Machine-learning estimates, not calculations

ML-predicted r²SCAN+rVV10 predicts that hafnium digermanide (010) (Cmcm) on top of tantalum hemicarbide (0001) (P-3m1) has an interface separation energy of 4.5 J/m^2. ML-predicted r²SCAN+rVV10 gives SnF3(100) (Fm-3m) on top of uranium trioxide (110) (Pm-3m) an interface separation energy of 0.8 J/m^2. ML-predicted r²SCAN+rVV10 predicts that titanium dioxide (101) (I4_1/amd) on top of ditellurium pentoxide (001) (P2_1) has an interface separation energy of 0.8 J/m^2. ML-predicted r²SCAN+rVV10 predicts that molybdenum diboride (10-14) (R-3m) on top of lead iodide (0001) (P6_3mc) (remark: this method failed a lab check: work of separation) has an interface separation energy of 0.5 J/m^2.